Estimates from a network trained on simulations for real and hypothetical materials

Compound	Functional	Remark	Threshold voltage shift [V]
amorphous SiO2/HfO2 interface modified by an oxide layer of 50 at.% Gd and 50 at.% Mo on a cation basis	ML-r²SCAN	a learned potential made the glass; this method failed a lab check; the HfO2 is largely crystalline	-0.275